Estimated by a model fitted to DFT

Q: What does estimated r2SCAN+rVV10 give for the Ru(0001)–RuB2(210) (ruthenium diboride structure) interface (remark: this method has passed no lab check, and failed one on pairs that react)?
A: The work of separation is 4.26 J/m².

Q: What does estimated r2SCAN+rVV10 give for trigonal Sb2Te(0001) covered by AlB2-type YSi2(10-11)?
A: The work of separation is 0.67 J/m².